Estimated by a model fitted to DFT

We ran surrogate HSE06 on interstitial Mn next to interstitial vanadium (V, which isn't a vacancy) in wurtzite GaN (P63mc) and found that its binding energy E$_b$ (Mn$_\text{i}$ (q = +2) + vanadium$_\text{i}$ (q = +3) ⇌ (Mn$_\text{i}$-vanadium$_\text{i}$) (q = +5), energy released on pairing) is -1.83 eV.
When the As–vacancy pair moving on the Si sublattice in silicon carbide (P6$_3$mc, no. 186) (4H, neutral) is calculated with ML-r2SCAN, the migration barrier is 4.63 eV.
We ran ML-predicted HSE06 on a Fe$_\text{In}$-C$_\text{O}$ pair in cubic indium(III) oxide and found that its binding energy E$_b$ (C$_\text{O}$ (q = +2) + Fe$_\text{In}$ (q = -1) ⇌ (C$_\text{O}$-Fe$_\text{In}$) (q = +1), energy released on pairing) is 1.91 eV.
When Ag on Si's site next to P on O's site in α-quartz SiO2 (P3221) is calculated with ML-estimated HSE06 (remark: shallow levels aren't counted), the (0/−) defect level below the bottom of the conduction band is 4.57 eV.
We ran ML-predicted HSE06 on a Na$_\text{Hf}$-La$_\text{Hf}$ pair in m-hafnia (remark: shallow levels aren't counted) and found that its (−/2−) defect level above the top of the valence band is 1.17 eV.
When Br migration by the vacancy mechanism in TiO2 (P42/mnm) (rutile, on O's site, paired with a vacancy of O, charge +3) is calculated with surrogate r2SCAN, the migration barrier is 1.85 eV.
When a Cu$_\text{i}$-Sn$_\text{Ga}$ pair in monoclinic gallium(III) oxide is calculated with ML-estimated HSE06, the binding energy E$_b$ (Sn$_\text{Ga}$ (q = +1) + Cu$_\text{i}$ (q = +2) ⇌ (Sn$_\text{Ga}$-Cu$_\text{i}$) (q = +3), energy released on pairing) is -0.85 eV.
We ran estimated HSE06 on a Zr$_\text{Zn}$-Mn$_\text{Zn}$ pair in zincblende zinc telluride and found that its binding energy E$_b$ (Mn$_\text{Zn}$ (q = 0) + Zr$_\text{Zn}$ (q = +1) ⇌ (Mn$_\text{Zn}$-Zr$_\text{Zn}$) (q = +1), energy released on pairing) is 0.67 eV.
When Al on B's site next to Br on N's site in h-BN (P63/mmc) is calculated with surrogate HSE06, the binding energy E$_b$ (Fermi level at the valence band maximum, energy released on pairing) is 0.66 eV.
When a La$_\text{Si}$-Fe$_\text{Si}$ pair in sinoite (disilicon dinitride oxide) is calculated with surrogate HSE06 (remark: shallow levels aren't counted), the (−/2−) defect level above the top of the valence band is 2.6 eV.
We ran ML-estimated HSE06 on a Cr$_\text{i}$-Pt$_\text{Si}$ pair in c-silicon and found that its binding energy E$_b$ (Fermi level in the middle of the gap, energy released on pairing) is 1.05 eV.
When a Sb$_\text{Al}$-Ba$_\text{Al}$ pair in alpha-aluminum oxide is calculated with estimated HSE06, the binding energy E$_b$ (Ba$_\text{Al}$ (q = -1) + Sb$_\text{Al}$ (q = 0) ⇌ (Ba$_\text{Al}$-Sb$_\text{Al}$) (q = -1), energy released on pairing) is 0.41 eV.
When a Mg$_\text{Si}$-C$_\text{O}$ pair in hafnon (hafnium silicate) is calculated with ML-HSE06 (remark: shallow levels aren't counted), the (4+/3+) defect level below the bottom of the conduction band is 5.32 eV.
We ran ML-predicted HSE06 on a Zn$_\text{i}$-Cl$_\text{O}$ pair in B4 zinc oxide (remark: shallow levels aren't counted) and found that its (3+/+) defect level above the top of the valence band is 2.31 eV.
We ran ML-estimated HSE06 on a H$_\text{i}$-La$_\text{Ga}$ pair in zincblende gallium arsenide (F$\bar{4}$3m, no. 216) and found that its binding energy E$_b$ (Fermi level at the conduction band minimum, energy released on pairing) is 0.29 eV.
When a Li$_\text{i}$-F$_\text{O}$ pair in bixbyite scandia is calculated with estimated HSE06, the binding energy E$_b$ (F$_\text{O}$ (q = +1) + Li$_\text{i}$ (q = +1) ⇌ (F$_\text{O}$-Li$_\text{i}$) (q = +2), energy released on pairing) is -0.24 eV.
We ran ML-predicted HSE06 on a Nb$_\text{Y}$-Mg$_\text{Y}$ pair in C-type yttria and found that its binding energy E$_b$ (Mg$_\text{Y}$ (q = -1) + Nb$_\text{Y}$ (q = +1) ⇌ (Mg$_\text{Y}$-Nb$_\text{Y}$) (q = 0), energy released on pairing) is 0.45 eV.
When the W–vacancy pair moving on the Ge sublattice in germanium (Fd$\bar{3}$m, no. 227) (diamond-cubic, -2 charge state) is calculated with estimated HSE06, the migration barrier is 1.66 eV.
We ran surrogate HSE06 on an O$_\text{i}$-C$_\text{i}$ pair in beta-silicon nitride and found that its binding energy E$_b$ (C$_\text{i}$ (q = -2) + O$_\text{i}$ (q = -2) ⇌ (C$_\text{i}$-O$_\text{i}$) (q = -4), energy released on pairing) is -0.89 eV.
When interstitial Br (Br$_\text{i}$) diffusion in GeSi (F$\bar{4}$3m, no. 216) (ordered zinc-blende, +3 charge state) is calculated with ML-r2SCAN, the migration barrier is 1.87 eV.
When a Na$_\text{i}$-Sn$_\text{Mg}$ pair in B1 magnesium oxide is calculated with ML-predicted HSE06, the binding energy E$_b$ (Sn$_\text{Mg}$ (q = +2) + Na$_\text{i}$ (q = +1) ⇌ (Sn$_\text{Mg}$-Na$_\text{i}$) (q = +3), energy released on pairing) is -0.85 eV.
When a Mn$_\text{i}$-P$_\text{Ga}$ pair in CuAu-I ordered As$_2$GaIn (modeled as an ordered alloy) is calculated with surrogate HSE06, the binding energy E$_b$ (P$_\text{Ga}$ (q = 0) + Mn$_\text{i}$ (q = 0) ⇌ (P$_\text{Ga}$-Mn$_\text{i}$) (q = 0), energy released on pairing) is 0.73 eV.
When a Ti$_\text{C}$-P$_\text{C}$ pair in cubic diamond (carbon) is calculated with surrogate HSE06 (remark: shallow levels aren't counted), the acceptor ionization energy (0/−) is 4.07 eV.
We ran estimated HSE06 on an O$_\text{i}$-Cr$_\text{i}$ pair in monoclinic zirconium dioxide and found that its binding energy E$_b$ (Fermi level in the middle of the gap, energy released on pairing) is 1.38 eV.
We ran ML-predicted HSE06 on a N$_\text{i}$-B$_\text{Ca}$ pair in fluorite calcium fluoride and found that its binding energy E$_b$ (B$_\text{Ca}$ (q = +1) + N$_\text{i}$ (q = +1) ⇌ (B$_\text{Ca}$-N$_\text{i}$) (q = +2), energy released on pairing) is 1.09 eV.
When a Zn$_\text{Al}$-Sn$_\text{Al}$ pair in 2H-aluminum nitride is calculated with ML-predicted HSE06, the binding energy E$_b$ (neutral defects, energy released on pairing) is 4.39 eV.
When a Sn$_\text{W}$-O$_\text{S}$ pair in tungstenite (tungsten disulfide) (P6$_3$/mmc, no. 194) is calculated with ML-estimated HSE06 (remark: shallow levels aren't counted), the (−/2−) defect level above the top of the valence band is 0.57 eV.
We ran ML-r2SCAN on interstitial Ta (Ta$_\text{i}$) diffusion in gallium antimonide (F$\bar{4}$3m, no. 216) (zinc-blende, neutral) and found that its migration barrier is 1.39 eV.
We ran ML-estimated HSE06 on a Mg$_\text{Ge}$-Be$_\text{Ge}$ pair in α-quartz germania (P3$_1$21, no. 152) and found that its binding energy E$_b$ (Be$_\text{Ge}$ (q = -2) + Mg$_\text{Ge}$ (q = -2) ⇌ (Be$_\text{Ge}$-Mg$_\text{Ge}$) (q = -4), energy released on pairing) is -2.37 eV.
We ran ML-estimated r2SCAN on interstitial Mn (Mn$_\text{i}$) diffusion in zinc selenide (F$\bar{4}$3m, no. 216) (zinc-blende, +2 charge state) and found that its migration barrier is 0.58 eV.
When P migration by the interstitial mechanism in WSe2 (P63/mmc) (bulk 2H, charge -1) is calculated with ML-r2SCAN, the migration barrier is 1.23 eV.
We ran estimated HSE06 on an O$_\text{i}$-Fe$_\text{i}$ pair in zincblende boron arsenide (remark: shallow levels aren't counted) and found that its (+/0) defect level above the top of the valence band is 0.97 eV.